{"compound": "Sc4AuAgZn2(0001)", "space_group": "R-3m", "method": "ML-DFT-r2SCAN", "work function [eV]": 3.18}
{"compound": "SrW2O4(AsO4)2(100)", "space_group": "P21/c", "method": "an ML model of the study of adsorption in HSE06+D4 (starting from r²SCAN's structures)", "HSE06-D4 adsorption energy of CO [eV]": -0.42}